Q: What does ML-DFT-r2SCAN give for the BeTe(001)–Sr interface?
A: The interface energy is -2.74 J/m2.

Q: What does ML-DFT-r2SCAN give for the CdSe(0001)–IrSn interface?
A: The interface energy is 0.72 J/m2.

Task: estimate the ML-DFT-r2SCAN result for EuSi2 on InAlAs2(110).
Answer: interface energy -0.10 J/m2

Q: What does ML-DFT-r2SCAN give for the GaN(000-1)–TaPt3 interface?
A: The interface energy is 1.77 J/m2.

Task: estimate the ML-DFT-r2SCAN result for the diamond(110)–Zr5Si3 interface.
Answer: interface energy 3.69 J/m2

Task: estimate the ML-DFT-r2SCAN result for the Si(110)–TaSn2 interface, with segregated Zr.
Answer: interface energy 0.54 J/m2

Q: What does ML-DFT-r2SCAN give for the ZnSe(001)–ZrN interface?
A: The interface energy is 0.77 J/m2.

Task: estimate the ML-DFT-r2SCAN result for the InAlAs2(001)–HfN interface.
Answer: interface energy 1.05 J/m2

Q: What does ML-DFT-r2SCAN give for the O-terminated diamond(001)–Zr2Ni interface?
A: The interface energy is -5.90 J/m2.

Task: estimate the ML-DFT-r2SCAN result for the ZnO(0001)–Cd interface.
Answer: interface energy 0.69 J/m2

Task: estimate the ML-DFT-r2SCAN result for the GaN(000-1)–YGe interface.
Answer: interface energy 0.98 J/m2

Q: What does ML-DFT-r2SCAN give for Rh2P on CdTe(001)?
A: The interface energy is 1.04 J/m2.

Task: estimate the ML-DFT-r2SCAN result for the GaAs(110)–Ti5Sn3 interface.
Answer: interface energy -0.02 J/m2

Q: What does ML-DFT-r2SCAN give for YZn3 on GaN(000-1)?
A: The interface energy is 0.75 J/m2.

Task: estimate the ML-DFT-r2SCAN result for the GaN(000-1)–Zr6FeAl2 interface.
Answer: interface energy -0.78 J/m2

Q: What does ML-DFT-r2SCAN give for the GaSb(110)–ZrSi interface?
A: The interface energy is 0.89 J/m2.

Task: estimate the ML-DFT-r2SCAN result for the AlP(110)–VSb2 interface.
Answer: interface energy 1.10 J/m2

Q: What does ML-DFT-r2SCAN give for the Ga2AsSb(001)–Ta2Ni interface?
A: The interface energy is 0.70 J/m2.

Q: What does ML-DFT-r2SCAN give for Rh2P on Si(110)?
A: The interface energy is 0.04 J/m2.

Task: estimate the ML-DFT-r2SCAN result for the O-terminated diamond(111)–Pd2Ga interface.
Answer: interface energy -1.83 J/m2

Task: estimate the ML-DFT-r2SCAN result for the InGaAs2(110)–W interface.
Answer: interface energy 1.87 J/m2

Task: estimate the ML-DFT-r2SCAN result for the diamond(110)–YGa6 interface.
Answer: interface energy 3.53 J/m2

Task: estimate the ML-DFT-r2SCAN result for the ZnO(10-10)–Sr interface.
Answer: interface energy -4.59 J/m2

Task: estimate the ML-DFT-r2SCAN result for the GaAs(110)–GdB2 interface.
Answer: interface energy 0.07 J/m2

Q: What does ML-DFT-r2SCAN give for the InGaP2(001)–YIn3 interface?
A: The interface energy is 0.08 J/m2.

Task: estimate the ML-DFT-r2SCAN result for Nb on diamond(111).
Answer: interface energy 2.57 J/m2

Q: What does ML-DFT-r2SCAN give for the ZnO(0001)–ScSe interface?
A: The interface energy is -3.86 J/m2.

Q: What does ML-DFT-r2SCAN give for the AlSb(001)–SnP3 interface?
A: The interface energy is 0.49 J/m2.

Task: estimate the ML-DFT-r2SCAN result for the AlGaAs2(001)–CoGa3 interface.
Answer: interface energy 0.90 J/m2

Q: What does ML-DFT-r2SCAN give for the InAlP2(001)–BeCu interface?
A: The interface energy is 1.06 J/m2.

Q: What does ML-DFT-r2SCAN give for the AlN(10-10)–ZrSi2 interface?
A: The interface energy is 1.85 J/m2.

Q: What does ML-DFT-r2SCAN give for the AlAs(110)–Sc3RuC4 interface?
A: The interface energy is 0.09 J/m2.